Machine-learning estimates, not calculations

Q: What does ML-estimated r2SCAN+rVV10 give for Pm-3m BaZrO3(100) on F-43m SiC(110)?
A: The ideal work of separation (W_sep) is 2.5 J m-2.

Q: What does ML-estimated r2SCAN+rVV10 give for Ba₃As₁₄ (010) on top of manganese telluride (101̄0)?
A: The ideal work of separation (W_sep) is 0.59 J m-2.